monoclinic Ga3NdN4 (Pm) by ML-HSE06, on the structure from r2SCAN -> electronic contribution to the relative permittivity at the HSE06 level 6.01
Cs(NH3)NH2 (Pnma) by ML-DFT-HSE06 -> high-frequency dielectric constant 2.57
Zn2(BO3)(OH) (Pbca) by ML-DFT-r2SCAN -> high-frequency dielectric constant 2.80
tetragonal BiF3 (I-4) by ML-DFT-r2SCAN -> electronic contribution to the dielectric constant from r2SCAN 3.37
orthorhombic MgCoCrS4 (Imma) by ML-DFT-r2SCAN -> high-frequency dielectric constant 8.8
trigonal CdMnCuF6 (P-31c) by ML-DFT-HSE06 -> high-frequency dielectric constant 2.50
orthorhombic Nd6Zn3In2P2O20 (Pba2) by ML-DFT-r2SCAN -> high-frequency dielectric constant 3.87
orthorhombic ZnGa2GeAsP3 (P2_12_12_1) by ML-DFT-r2SCAN -> electronic contribution to the dielectric constant from r2SCAN 10.6
orthorhombic NbF5 (Pnma) by ML-DFT-HSE06 -> high-frequency dielectric constant 2.22
BaSr3Gd2O10 (Pm) by ML-DFT-r2SCAN -> high-frequency dielectric constant 3.65
monoclinic Hg3TeS2 (C2) by ML-DFT-r2SCAN -> electronic contribution to the dielectric constant from r2SCAN 8.8
rhombohedral KAgRuPbF12 (R3) by ML-DFT-r2SCAN -> high-frequency dielectric constant 3.34